crystal & space group & case & method & remark & result \\
\hline
CaB4O7 & Pmn21 & - & ML-r²SCAN & - & hole effective mass mp* 4.7 m₀ \\
triclinic Hg₈Zn₁₅PtSe₁₆S₈ & P1 & - & ML-r²SCAN+rVV10 & - & K0 64 GPa \\
orthorhombic Ti₃IrN(103) & Imma & - & ML-r²SCAN & - & E_vac − EF 3.26 eV \\
Cs2WF7 & Pnma & - & ML-r²SCAN+U & - & K0 18.9 GPa \\
LaRhOsIn2 & P4/nmm & (101) surface & ML-r²SCAN & - & E_vac − EF 3.31 eV \\
tetragonal Ag₂InGaS₄ & I4̄ & Agᵢ migration, ion charge: 1, path: the easiest & ML-r²SCAN on a learned potential's paths & - & barrier height for migration 0.09 eV \\
titanium nitride/InAlAs₂(001) interface & - & - & ML-r²SCAN & - & specific interfacial energy 1.63 J/m2 \\
dinickel germanide (100) with a terbium arsenide (100) overlayer & - & - & ML-r²SCAN+rVV10 & this method failed a lab check & ideal work of separation 2.16 J/m2 \\
1L-α-In₂Se₃ (tetrahedral indium down) in contact with magnesium(101̄0) & - & - & ML-r²SCAN+rVV10 & - & unrelaxed work of separation W_sep 1.10 J/m2 \\
diiridium phosphide/germanium(001) interface & - & - & ML-r²SCAN with HSE06 band edges & this method failed a lab check & Schottky barrier height for electrons 0.56 eV \\
F-43m TiCoSb(100) on Pnma CaZrO3(100) & - & - & ML-r²SCAN+rVV10 with HSE06 band edges & - & hole barrier from TiCoSb into CaZrO₃ 3.30 eV \\
orthorhombic Ba₆Sr₄Al₄Ag & Cmcm & - & ML-r²SCAN & - & E_form -0.16 eV per atom \\
SnAs₂Se₄ in bilayer form & - & - & ML-r²SCAN+rVV10 & this method failed a lab check & W_sep 0.329 J/m2 \\
monoclinic Ba₆Si₂GeTe₄O₈ & Pc & V(Si) & ML-HSE & further charges may be stable & transition level ε(+1/0) measured from the VBM 0.57 eV \\
Ba4Bi2O & C2/m & - & ML-r²SCAN+rVV10 & - & estimated bandgap 0.79 eV \\
amorphous Co34In30Sn20Ga16 oxide & - & - & ML-r²SCAN+rVV10 & a learned potential made the glass & formation energy E_f -1.82 eV per atom \\